Estimates, from a fitted model

Columns: ML-estimated heat conductivity [W/(m K)]; ML-estimated shear modulus [GPa]
Nd3SbS6: 0.86 32
Y3Si2Br5O6: 2.41 23
Ta2Fe2H2O9: 3.90 69
Bi2H3I6F3: 0.56 7.5
La2GeF8: 1.51 30
Ba0.999Ce0.001F2.001: 6.7 25
Cs4NiSb2Cl12: 0.426 8
Tl3AsO3: 0.77 9
Hf0.15Zr0.85SiO4: 9.9 100
Cu0.476Ni0.204Ag0.3InTe2: 1.23 17
Cd0.25Ca0.75Sc2O4: 3.27 80
LaSbO3: 2.19 34
SmNiSb: 2.80 51
Hg4F5: 1.24 13
PCl5: 1.23 4.4
Al2GeO5: 8.5 90
SrCdBiO3F: 1.20 29
Re3Si3Hg3P10: 3.91 56
Mg5Al2Sb6: 2.80 22
GdPd3B0.418Si0.022: 16.6 48
RbLaSn2O6: 3.84 80
Pd0.5456Co2.1824Au0.4Sn0.872: 23.7 59
Ba4Hf3S10: 1.02 36
NaSmZnS3: 1.44 24
I-42d MgSnAs2: 5.5 24
Ce2Ge2O7: 3.11 53
MgAg2SnSe4: 0.67 13
Ce2Se0.05C0.95O5: 2.55 44
AgCs0.05Rb0.95I2: 0.281 5.9
Cs6CaCu3Sb2O12: 1.12 22
SrBrN: 1.92 19
P3Pd: 9.7 57